Surrogate-model predictions

cubic GaN(110)/TiO$_{2}$(100) [P4$_{2}$/mnm] junction | ML-predicted r2SCAN+rVV10 | work of separation 0.58 J/m²
P-3m1 Sb2Te(0001) on Fm-3m NbN(100) | ML-predicted r2SCAN+rVV10 | work of separation 0.83 J/m²
P6222 NbGe2(10-10) on Amm2 La4O4Se3(110) | ML-predicted r2SCAN+rVV10 (remark: this method failed a lab check: work of separation) | work of separation 1.69 J/m²
hexagonal Ta$_{3}$AlC$_{2}$(0001)/columbite-type CaNb$_{2}$O$_{6}$(010) junction | ML-predicted r2SCAN+rVV10 (remark: this method failed a lab check: work of separation) | work of separation 2.38 J/m²
tetragonal CoPt(001)/trigonal Co$_{2}$AlSi$_{2}$(01$\bar{1}$1) junction | ML-predicted r2SCAN+rVV10 | work of separation 4.62 J/m²
tetragonal MoSi$_{2}$(001)/monoclinic Nb$_{6}$C$_{5}$(11$\bar{1}$) junction | ML-predicted r2SCAN+rVV10 | work of separation 3.25 J/m²
orthorhombic Zr$_{2}$Se(010)/orthorhombic Ag$_{3}$PS$_{4}$(010) junction | ML-predicted r2SCAN+rVV10 (remark: this method failed a lab check: work of separation) | work of separation 2.7 J/m²
tetragonal YSi$_{2}$(103)/hexagonal Re(0001) junction | ML-predicted r2SCAN+rVV10 | work of separation 3.49 J/m²
P42/mnm Ti2N(110) on Pnma NiSi(001) | ML-predicted r2SCAN+rVV10 | work of separation 4.43 J/m²
cubic SrMg(100)/hexagonal Ta$_{3}$AlC$_{2}$(0001) junction | ML-predicted r2SCAN+rVV10 | work of separation 2.47 J/m²
cubic LaMg(111)/rhombohedral B(10$\bar{1}$1) junction | ML-predicted r2SCAN+rVV10 (remark: this method failed a lab check: work of separation) | work of separation 3.21 J/m²
cubic FeRh(100)/tetragonal CuMnAs(001) junction | ML-predicted r2SCAN+rVV10 | work of separation 3.57 J/m²
cubic TiRu(111)/face-centered cubic Rh(111) junction | ML-predicted r2SCAN+rVV10 | work of separation 4.72 J/m²
Re(0001) on Li2O(111) (antifluorite structure) | ML-predicted r2SCAN+rVV10 (remark: this method failed a lab check: a work of adhesion's change between two substrates) | work of separation 0.65 J/m²
cubic Ir$_{3}$Ge$_{7}$(100)/antiperovskite Ti$_{3}$AlC(110) junction | ML-predicted r2SCAN+rVV10 | work of separation 4.34 J/m²
trigonal PtSe$_{2}$(0001)/cubic K$_{2}$O(111) junction | ML-predicted r2SCAN+rVV10 (remark: this method failed a lab check: work of separation) | work of separation 0.42 J/m²